Estimates, from a fitted model

Columns: ML-estimated elastic constant C13 [gigapascals]; ML-estimated formation enthalpy [eV/atom]
NdAg4Ge8 | 57 -0.15
MnSi2 | 73 -0.28
Se0.6Te0.4O2 | 20.6 -0.94
InAsS4 | 22.3 -0.35
SnC | 82 0.49
Ni0.98Mg0.01Sr0.01Si0.1Ge0.9O3 | 108 -1.80
RbTaO2 | 59 -2.33
SrLa2Nb2N6 | 82 -1.43
AgHF2 | 34.9 -1.38
Ba5Sb3O12F | 57 -2.65
ZnLa2CuO5 | 101 -2.67
AlSe | 10.6 -0.98
Rb2ZnNi2Cl8 | 11.8 -1.55